1. a-As52Se48: ML-r²SCAN+rVV10 (remark: a learned potential made the glass) volumetric mass density 4.46 g/cm3
2. amorphous Si68Mg32 oxynitride with 8% N: ML-r²SCAN+rVV10 (remark: a learned potential made the glass) volumetric mass density 2.62 g/cm3
3. amorphous Si48La36Hf16 oxide: ML-r²SCAN+rVV10 (remark: a learned potential made the glass) volumetric mass density 5.05 g/cm3
4. a-Zr0.49Si0.29La0.22O1.89: ML-r²SCAN+rVV10 (remark: a learned potential made the glass) volumetric mass density 4.85 g/cm3
5. a-As8Se34Zr58: ML-r²SCAN+rVV10 (remark: a learned potential made the glass) volumetric mass density 6.24 g/cm3
6. a-Y0.56La0.44O1.5: ML-r²SCAN+rVV10 (remark: a learned potential made the glass) volumetric mass density 5.59 g/cm3
7. B19Co74Ga7 metallic glass: ML-r²SCAN (remark: a learned potential made the glass) volumetric mass density 8.38 g/cm3
8. a-Zn0.38In0.28Ga0.24K0.1O1.21: ML-r²SCAN+rVV10 (remark: a learned potential made the glass) volumetric mass density 5.61 g/cm3
9. Nb23Sc17Ti60 metallic glass: ML-r²SCAN (remark: a learned potential made the glass) volumetric mass density 5.15 g/cm3
10. a-Ta0.38Hf0.32La0.3O2.04: ML-r²SCAN+rVV10 (remark: a learned potential made the glass) volumetric mass density 7.90 g/cm3
11. amorphous Al63Ti37 oxynitride with 60% N: ML-r²SCAN+rVV10 (remark: a learned potential made the glass) volumetric mass density 3.56 g/cm3
12. Al14La22Zr64 metallic glass: ML-r²SCAN (remark: a learned potential made the glass) volumetric mass density 6.09 g/cm3
13. amorphous La65Ti31Si4 oxide: ML-r²SCAN+rVV10 (remark: a learned potential made the glass) volumetric mass density 5.57 g/cm3
14. a-Bi0.53B0.47O1.5: ML-r²SCAN+rVV10 (remark: a learned potential made the glass) volumetric mass density 6.66 g/cm3
15. a-As46S11Se14Te29: ML-r²SCAN+rVV10 (remark: a learned potential made the glass) volumetric mass density 4.77 g/cm3
16. amorphous Zr94Ga6 oxide: ML-r²SCAN+rVV10 (remark: a learned potential made the glass) volumetric mass density 5.51 g/cm3
17. amorphous In19Mg8Sn5Se68: ML-r²SCAN+rVV10 (remark: a learned potential made the glass) volumetric mass density 5.03 g/cm3
18. a-Hf21Se43Te36: ML-r²SCAN+rVV10 (remark: a learned potential made the glass) volumetric mass density 6.39 g/cm3
19. a-Ge7S63Se30: ML-r²SCAN+rVV10 (remark: a learned potential made the glass) volumetric mass density 2.83 g/cm3
20. a-Si0.92Zr0.08OxNy (N/(N+O) = 0.73): ML-r²SCAN+rVV10 (remark: a learned potential made the glass) volumetric mass density 3.16 g/cm3
21. a-Si0.85Ti0.09B0.06OxNy (N/(N+O) = 0.79): ML-r²SCAN+rVV10 (remark: a learned potential made the glass) volumetric mass density 3.00 g/cm3
22. a-Ge43S26Se19Te12: ML-r²SCAN+rVV10 (remark: a learned potential made the glass) volumetric mass density 4.24 g/cm3
23. a-Sn0.55Si0.32W0.13O2.13: ML-r²SCAN+rVV10 (remark: a learned potential made the glass) volumetric mass density 5.07 g/cm3
24. amorphous Sn67Si23S10 oxide: ML-r²SCAN+rVV10 (remark: a learned potential made the glass) volumetric mass density 5.07 g/cm3
25. amorphous Zr68Zn32 oxide: ML-r²SCAN+rVV10 (remark: a learned potential made the glass) volumetric mass density 5.54 g/cm3
26. amorphous Al70Sr17K13 oxide: ML-r²SCAN+rVV10 (remark: a learned potential made the glass) volumetric mass density 3.08 g/cm3
27. B18Co4Fe78 metallic glass: ML-r²SCAN (remark: a learned potential made the glass) volumetric mass density 7.43 g/cm3
28. a-Se21Si46Sn33: ML-r²SCAN+rVV10 (remark: a learned potential made the glass) volumetric mass density 4.43 g/cm3
29. a-Al0.45Si0.2Ta0.19B0.16OxNy (N/(N+O) = 0.35): ML-r²SCAN+rVV10 (remark: a learned potential made the glass) volumetric mass density 4.39 g/cm3
30. amorphous Sn49Ga35Zn16 oxide: ML-r²SCAN+rVV10 (remark: a learned potential made the glass) volumetric mass density 6.10 g/cm3
31. a-B0.6Si0.4OxNy (N/(N+O) = 0.33): ML-r²SCAN+rVV10 (remark: a learned potential made the glass) volumetric mass density 2.13 g/cm3
32. a-Ba53La15N24Si8: ML-r²SCAN (remark: a learned potential made the glass) volumetric mass density 4.83 g/cm3